Estimates for ideal, clean interfaces

[estimated r2SCAN+rVV10] GaSe (0001) (P6_3/mmc) with a PdS (101) (P4_2/m) overlayer: ideal work of separation = 0.32 J m⁻²
[estimated r2SCAN+rVV10] YbHg (110) (Pm-3m) with an AlTi4N3 (0001) (P6_3/mmc) overlayer: ideal work of separation = 2.87 J m⁻²
[estimated r2SCAN+rVV10] SiC (111)A (F-43m) with a HfO2 (111) (Fm-3m) overlayer: ideal work of separation = 2.46 J m⁻²
[estimated r2SCAN+rVV10] Co (0001)–MoB (112) interface (remark: this method has passed no lab check, and failed one on pairs that react): ideal work of separation = 4.24 J m⁻²
[estimated r2SCAN+rVV10] AgTaF6 (001) (P4_2/mcm) with a Pb (100) (Fm-3m) overlayer (remark: this method failed a lab check: work of separation): ideal work of separation = 0.69 J m⁻²
[estimated r2SCAN+rVV10] GeTe (100) (Fm-3m) with a BiOF (001) (P4/nmm) overlayer: ideal work of separation = 0.36 J m⁻²
[estimated r2SCAN+rVV10] B6P (0001) (R-3m) with a CaSO4 (100) (Cmcm) overlayer: ideal work of separation = 0.88 J m⁻²
[estimated r2SCAN+rVV10] MnTiO3 (10-14) (R-3) with an AgInTe2 (110) (I-42d) overlayer: ideal work of separation = 0.53 J m⁻²
[estimated r2SCAN+rVV10] ScCl3 (0001) (R-3) with a Ge4As2Te7 (0001) (R-3m) overlayer: ideal work of separation = 0.19 J m⁻²
[estimated r2SCAN+rVV10] BeTe (110) (F-43m) with a La2TiO5 (001) (Pnma) overlayer: ideal work of separation = 1.76 J m⁻²
[estimated r2SCAN+rVV10] Fm-3m LaMg3(111) on I41md NbP(101): ideal work of separation = 3.01 J m⁻²
[estimated r2SCAN+rVV10] PtCoO2 (0001) (R-3m) with a MoP (10-11) (P-6m2) overlayer: ideal work of separation = 5.48 J m⁻²
[estimated r2SCAN+rVV10] Fm-3m Co(111) on R-3m SnSb2Te4(0001) (remark: this method failed a lab check: work of separation): ideal work of separation = 1.33 J m⁻²
[estimated r2SCAN+rVV10] SnO2 (100) (P4_2/mnm) with an AgAlSe2 (110) (I-42d) overlayer: ideal work of separation = 0.73 J m⁻²
[estimated r2SCAN+rVV10] P63/mmc Ti3AlC2(0001) on I41/amd HfSiO4(101) (remark: this method failed a lab check: work of separation): ideal work of separation = 2.1 J m⁻²
[estimated r2SCAN+rVV10] TlBr (110) (Pm-3m) with a ZrMo2 (110) (Fd-3m) overlayer (remark: this method failed a lab check: work of separation): ideal work of separation = 1.56 J m⁻²
[estimated r2SCAN+rVV10] Cs2PtCl6 (110) (Fm-3m) with a BaSnO3 (110) (Pm-3m) overlayer: ideal work of separation = 0.32 J m⁻²
[estimated r2SCAN+rVV10] Sr3BiN (100) (Pm-3m) with a Rb2TeCl6 (100) (Fm-3m) overlayer: ideal work of separation = 0.51 J m⁻²
[estimated r2SCAN+rVV10] BaTe (100) (Fm-3m) with a Li (110) (Im-3m) overlayer (remark: this method failed a lab check: work of separation): ideal work of separation = 0.55 J m⁻²
[estimated r2SCAN+rVV10] P6/mmm ThIr5(11-21) on I-42m V3S(101): ideal work of separation = 4.87 J m⁻²
[estimated r2SCAN+rVV10] R-3m HgIn(11-20) on Fm-3m Pd(100): ideal work of separation = 3.06 J m⁻²
[estimated r2SCAN+rVV10] PtGe2 (110) (Pnnm) with a NbGe2 (10-10) (P6_222) overlayer: ideal work of separation = 2.28 J m⁻²
[estimated r2SCAN+rVV10] Pm-3m RuAl(110) on P4/nmm BaHfN2(001) (remark: this method failed a lab check: work of separation): ideal work of separation = 1.14 J m⁻²
[estimated r2SCAN+rVV10] Hf5Al3N (10-11) (P6_3/mcm) with a TaB2 (0001) (P6/mmm) overlayer: ideal work of separation = 4 J m⁻²
[estimated r2SCAN+rVV10] PtGeSe (010) (Pca2_1) with a Pb (110) (Fm-3m) overlayer (remark: this method failed a lab check: work of separation): ideal work of separation = 0.91 J m⁻²
[estimated r2SCAN+rVV10] ZnS (100) (F-43m) with a Cu3VS4 (100) (P-43m) overlayer: ideal work of separation = 0.93 J m⁻²
[estimated r2SCAN+rVV10] Pt2B (0001) (P6_3/mmc) with a HfRu (100) (Pm-3m) overlayer: ideal work of separation = 5.13 J m⁻²
[estimated r2SCAN+rVV10] YB12 (100) (Fm-3m) with a Nb3Ge (100) (Pm-3n) overlayer: ideal work of separation = 5.34 J m⁻²
[estimated r2SCAN+rVV10] Pd (100) (Fm-3m) with a TiAl3 (001) (I4/mmm) overlayer: ideal work of separation = 5.86 J m⁻²
[estimated r2SCAN+rVV10] MgSiAs2 (101) (I-42d) with an Al (100) (Fm-3m) overlayer (remark: this method failed a lab check: work of separation): ideal work of separation = 1.04 J m⁻²
[estimated r2SCAN+rVV10] PbBi2S4 (001) (Pnma) with a BaZnF4 (010) (Cmc2_1) overlayer: ideal work of separation = 0.31 J m⁻²
[estimated r2SCAN+rVV10] Fd-3m YNi2(100) on P63mc CdS(11-20) (remark: this method failed a lab check: work of separation): ideal work of separation = 2.46 J m⁻²